Q: What does ML-r2SCAN+rVV10 with HSE06 band edges give for Sn(110) [I41/amd]/SnO2(100) [P42/mnm] (remark: this method failed a lab check)?
A: The electron barrier is -0.36 eV.

Q: What does ML-r2SCAN+rVV10 with HSE06 band edges give for PdSb2(100) [Pa-3]/InP(110) [F-43m] (remark: this method failed a lab check)?
A: The electron barrier is 0.56 eV.

Q: What does ML-r2SCAN+rVV10 with HSE06 band edges give for Fm-3m Pt(100) on I-42d MgGeP2(001) (remark: this method failed a lab check)?
A: The electron barrier is 1.27 eV.

Q: What does ML-r2SCAN+rVV10 with HSE06 band edges give for NbIr(101) [P4/mmm]/Te(10-10) [P3121], coincidence cell 2 (remark: this method failed a lab check)?
A: The electron barrier is 0.33 eV.

Task: estimate the ML-r2SCAN+rVV10 with HSE06 band edges result for TmAu(100) [Pm-3m]/GeO2(10-11) [P3121] (remark: this method failed a lab check; 4f levels left out).
Answer: electron barrier 0.05 eV

Task: estimate the ML-r2SCAN+rVV10 with HSE06 band edges result for Ag(111) [Fm-3m]/Be2C(111) [Fm-3m] (remark: this method failed a lab check).
Answer: electron barrier 1.21 eV

Task: estimate the ML-r2SCAN+rVV10 with HSE06 band edges result for Fm-3m Co2MnSi(110) on F-43m CdSe(110) (remark: this method failed a lab check).
Answer: electron barrier -0.46 eV

Task: estimate the ML-r2SCAN+rVV10 with HSE06 band edges result for TiN(100) [Fm-3m]/Bi2MoO6(120) [Pca21] (remark: this method failed a lab check).
Answer: electron barrier 0.07 eV